Compound & Symmetry & System & Method & Remark & Result \\
\hline
Ag2ZrSe3 (31-1) & P1, no. 1 & - & ML-r2SCAN meta-GGA & - & surface formation energy 0.30 J m⁻² \\
Mg2Ga3Si & P63/mmc & - & ML-r2SCAN meta-GGA & - & bare plasma frequency ωpl 6.90 eV \\
BaCa5O6 & P-4m2, no. 115 & - & ML-r2SCAN meta-GGA & - & static dielectric constant ε0 21.3 \\
aluminium telluride & Cc, no. 9 & - & ML-r2SCAN meta-GGA & - & Tr(κL)/3 of the isotopically pure material at room temperature (BTE, r2SCAN functional) 3.8 W/m-K \\
bilayer of CaHCl & - & - & ML-r²SCAN+rVV10 & this method failed a lab check & separation work 0.363 J m⁻² \\
BaLaCuTe3 & P21/m, no. 11 & - & ML-r²SCAN+rVV10 & - & electron effective mass m* 0.47 m_0 \\
Fe (110) bonded to YVO4 (110) (zircon structure) & - & - & ML-r²SCAN+rVV10 with HSE06 band edges & - & φBn 0.41 eV \\
Ta4W3Rh & Pmmm, no. 47 & - & ML-r2SCAN meta-GGA & - & incompressibility 261 GPa \\
MgZn3Ge2Te6 & P-4m2, no. 115 & - & an ML model of an optimally tuned hybrid with spin-orbit coupling & - & predicted band gap Eg 1.19 eV \\
CuAsPtS3 & P21/c, no. 14 & - & ML-HSE06 hybrid DFT & - & predicted band gap Eg 1.16 eV \\
hexagonal Hf (0001)/trigonal Ge2Sb2Te5 (0001) stack & - & - & ML-r²SCAN+rVV10 with HSE06 band edges & this method failed a lab check & φBn -0.01 eV \\
a-Ca0.66C0.34 (1.972 g/cc) & - & - & ML-r²SCAN+rVV10 & a learned potential made the glass & formation energy per atom (E_form) -0.01 eV per atom \\
melt-quenched amorphous Ge0.87Sr0.13O1.87 & - & - & ML-HSE06 hybrid DFT & a learned potential made the glass & predicted band gap (tail states included) 4.52 eV \\
MoIr3Ga2 & P4/mmm, no. 123 & - & ML-r2SCAN meta-GGA & - & bare plasma frequency ωpl 5.93 eV \\
melt-quenched amorphous Hf0.73Ba0.27O1.73 & - & - & ML-r²SCAN+rVV10 & a learned potential made the glass & Young's modulus of elasticity 96 GPa \\
amorphous Al45Si31Ta24 oxynitride with 49% N & - & - & ML-r²SCAN+rVV10 & a learned potential made the glass & material density 4.96 g cm⁻³ \\
TiNi on 6H-SiC(0001) & - & - & ML-r2SCAN meta-GGA & - & γ_int 1.15 J m⁻² \\
InTlSe2 (11-20) & R3m, no. 160 & - & ML-r2SCAN meta-GGA & - & surface formation energy 0.27 J m⁻² \\
Mg2Cu3Ga4 & Fmmm & (010) surface & ML-RPBE & - & ΔE_O (RPBE) -0.61 eV \\
amorphous Si62Ti31La7 oxynitride with 17% N & - & - & ML-HSE06 hybrid DFT & a learned potential made the glass & predicted band gap (tail states included) 3.46 eV \\
melt-quenched amorphous silicon calcium oxynitride (Ca/(Si+Ca) = 0.24, N/(N+O) = 0.35) & - & - & ML-r²SCAN+rVV10 & a learned potential made the glass & material density 2.75 g cm⁻³ \\
Ba (110) bonded to TaN-terminated TaN (11−21) (ε-TaN structure) & - & - & ML-r²SCAN+rVV10 & this method failed a lab check & work of interfacial separation per unit area 1.68 J m⁻² \\
K4U5O15(TeO3)2 & P-1 & - & ML-r2SCAN meta-GGA & - & incompressibility 39.1 GPa \\
interface of PbHfO3 with BaTiO3, (001) orientation, at the in-plane lattice constant of LaGaO3 & - & - & an ML model of a dielectric-dependent hybrid + spin-orbit coupling & this method failed a lab check & hole barrier from the first layer into the second layer 0.65 eV \\
interface of In0.1875Ga0.8125As0.25Sb0.75 with ZnTe, (110) orientation, at the in-plane lattice constant of InP & - & - & ML-HSE06 + spin-orbit coupling & this method failed a lab check & electron barrier from the first layer into the second layer 0.71 eV \\
trigonal Ta2C (0001)/rhombohedral Ca2PI (0001) stack, coincidence cell 2 & - & - & ML-r²SCAN+rVV10 with HSE06 band edges & this method failed a lab check & φBn 1.12 eV \\
CaLaCuGa (110) & F-43m, no. 216 & - & ML-r2SCAN meta-GGA & - & surface formation energy 0.79 J m⁻² \\
BiIn3(LuO3)4 & P63mc, no. 186 & neutral vacancy on the O sublattice, O-rich growth conditions & ML-r2SCAN meta-GGA & - & formation energy 4.06 eV \\
NaW2SbO8 (011) & P1, no. 1 & from the bulk band edges & ML-HSE06 hybrid DFT & - & E_vac − E_VBM 7.80 eV \\
BaRaSn2Ge2O10 (100) & C2/c, no. 15 & - & ML-r2SCAN meta-GGA & - & E_vac − E_VBM 6.19 eV \\
orthorhombic MoO3 (100)/monoclinic TaON (100) junction & - & - & ML-r²SCAN+rVV10 with HSE06 band edges & - & hole barrier from the film into the substrate -1.95 eV \\
BiTiSe2 & R-3m, no. 166 & - & ML-r2SCAN meta-GGA & - & room-temperature resistivity 44.2 μΩ·cm \\